Estimated by a model fitted to DFT

film of α-Pt2Si(101) on orthorhombic Cs2P3(001) | ML-estimated r2SCAN+rVV10 (remark: this method failed a lab check: work of separation) | work of separation per unit area: 0.52 J m⁻²
P63/mmc BN(0001) on Pnnm OsP2(010) | ML-estimated r2SCAN+rVV10 | work of separation per unit area: 0.34 J m⁻²
film of cubic LaMg2(111) on monoclinic SrAl4O7(100) | ML-estimated r2SCAN+rVV10 (remark: this method failed a lab check: work of separation) | work of separation per unit area: 1.17 J m⁻²
film of cubic Ni3Ge(100) on stannite Ag2ZnSnS4(001) | ML-estimated r2SCAN+rVV10 (remark: this method failed a lab check: work of separation) | work of separation per unit area: 3 J m⁻²
film of rock-salt TbN(100) on cubic ScN(100) | ML-estimated r2SCAN+rVV10 | work of separation per unit area: 1.16 J m⁻²
film of pyrite-type CuS2(110) on orthorhombic BiInO3(100) | ML-estimated r2SCAN+rVV10 (remark: this method failed a lab check: work of separation) | work of separation per unit area: 0.99 J m⁻²
film of tetragonal Ni2B(101) on tetragonal Mo5Si3(100) | ML-estimated r2SCAN+rVV10 | work of separation per unit area: 4.67 J m⁻²
film of trigonal SnS2(0001) on monoclinic BeP2(11-1) | ML-estimated r2SCAN+rVV10 | work of separation per unit area: 0.27 J m⁻²
Cmce KO(010) on Pmn21 Cu2MgSiS4(110) | ML-estimated r2SCAN+rVV10 | work of separation per unit area: 0.54 J m⁻²
Pt(111) on Ti2N(110) (anti-rutile structure) | ML-estimated r2SCAN+rVV10 (remark: this method has passed no lab check, and failed one on pairs that react) | interface separation energy: 4.89 J m⁻²
film of fcc Ni(110) on orthorhombic Ca2Sn(100) | ML-estimated r2SCAN+rVV10 (remark: this method failed a lab check: work of separation) | work of separation per unit area: 2.25 J m⁻²
film of cubic GaP(111)A on orthorhombic Y3TaO7(110) | ML-estimated r2SCAN+rVV10 | work of separation per unit area: 1.51 J m⁻²
Pm-3m YB6(110) on Pm-3m ZrRh3(110) | ML-estimated r2SCAN+rVV10 | work of separation per unit area: 6.19 J m⁻²
film of cubic FeNi3(110) on fcc Ag(111) | ML-estimated r2SCAN+rVV10 | work of separation per unit area: 2.57 J m⁻²
film of perovskite GdGaO3(100) on cubic CdSe(110) | ML-estimated r2SCAN+rVV10 | work of separation per unit area: 0.56 J m⁻²
film of cubic RbI(110) on HfO2(011) [Pbca] | ML-estimated r2SCAN+rVV10 | work of separation per unit area: 0.69 J m⁻²